Estimated by a model fitted to DFT

[ML-predicted r2SCAN+rVV10] TmTl(110) on top of LuIr2(110): W_sep = 3.51 J m⁻²
[ML-predicted r2SCAN+rVV10] NbPd3(101) on top of Mo3Ge(100): W_sep = 4.6 J m⁻²
[ML-predicted r2SCAN+rVV10] TiW(110) [bcc (110)] on top of Ni3P(110): W_sep = 4.25 J m⁻²
[ML-predicted r2SCAN+rVV10] P-43m Cu3TaSe4(100) on Fm-3m AgBr(100): W_sep = 0.74 J m⁻²
[ML-predicted r2SCAN+rVV10] Cu2GeTe3(010) on top of Zr(0001): W_sep = 2.41 J m⁻²
[ML-predicted r2SCAN+rVV10] CoS2(100) on top of VRh3(100): W_sep = 2.98 J m⁻²
[ML-predicted r2SCAN+rVV10] Fe3Al(100) on top of Mg(10-11): W_sep = 2.53 J m⁻²
[ML-predicted r2SCAN+rVV10] cubic La(100) on top of NiGe(011): W_sep = 2.93 J m⁻²
[ML-predicted r2SCAN+rVV10] Pm-3m LuPd(100) on P42/mmc PtS(101) (remark: this method failed a lab check: work of separation): W_sep = 3.8 J m⁻²
[ML-predicted r2SCAN+rVV10] fcc Co(100) on top of Zr5Te6(10-10): W_sep = 2.47 J m⁻²
[ML-predicted r2SCAN+rVV10] I4/mcm CuAl2(101) on Pnma Ni2Ge(101): W_sep = 3.09 J m⁻²
[ML-predicted r2SCAN+rVV10] TiO(201) on top of SrF2(110) (remark: this method failed a lab check: work of separation): W_sep = 1.14 J m⁻²
[ML-predicted r2SCAN+rVV10] ZrN(100) on top of Mo2N(001): W_sep = 2.33 J m⁻²
[ML-predicted r2SCAN+rVV10] La(001)/MgB2(10−11) (aluminium diboride structure) (remark: this method has passed no lab check, and failed one on pairs that react): W_sep = 2.34 J m⁻²
[ML-predicted r2SCAN+rVV10] Nb3B4(001) on top of NbP(101): W_sep = 3.95 J m⁻²
[ML-predicted r2SCAN+rVV10] ZrB2(0001) on top of NiTiO3(0001) (remark: this method failed a lab check: work of separation): W_sep = 2.97 J m⁻²